Surrogate-model predictions for materials that may not exist:

PH3C2O3 (space group Cm) by ML-r²SCAN+rVV10 and r²SCAN => largest longitudinal e 0.2 C/m²
Mg2RuO4 (space group P4122) by ML-r²SCAN and PBEsol+U => largest longitudinal e 0.0 C/m²
MgSeBi(PO4)3 (space group R3c, #161) by ML-r²SCAN+U and HSE06 => largest longitudinal e 0.5 C/m²
Cl2OF8 (space group P1, #1) by ML-r²SCAN+U+rVV10 and HSE06 => largest longitudinal e 0.1 C/m²